Surrogate-model predictions

Formula & Case & Method & Remark & Result \\
\hline
θ-Al2O3 & Li on the Al site beside C substituting for Al & surrogate HSE06 & shallow levels aren't counted & +1/0 ionization level above the VBM 0.81 eV \\
monoclinic HfO2 & Na_i interstitial beside substitutional In on the Hf sublattice & estimated HSE06 & shallow levels aren't counted & 0/-2 level, VBM-referenced 5.57 eV \\